Estimated by a model fitted to DFT

MgTiO3(0001) (ilmenite type)/Rh(111) interface | surrogate r2SCAN+rVV10 (remark: this method failed a lab check: a work of adhesion's change between two substrates) | work of separation W_sep 1.09 J/m²
Fm-3m Ac(111) on I4/mmm Li2CN2(101) | surrogate r2SCAN+rVV10 (remark: this method failed a lab check: work of separation) | work of separation W_sep 0.56 J/m²
P-3m1 SrMg2N2(10-11) on P-3m1 Tm2O2S(01-11) | surrogate r2SCAN+rVV10 | work of separation W_sep 1.39 J/m²
cubic NiMnSb(111) covered by orthorhombic Pd3S(111) | surrogate r2SCAN+rVV10 | work of separation W_sep 3.42 J/m²